# ML estimates for real and hypothetical materials

When the Y_Ga + Ga_Y antisite pair in Y2Ga3 in Immm (charge: 0) is calculated with ML-r²SCAN, the swap energy ΔE_swap for two nearby atoms is 3.04 eV.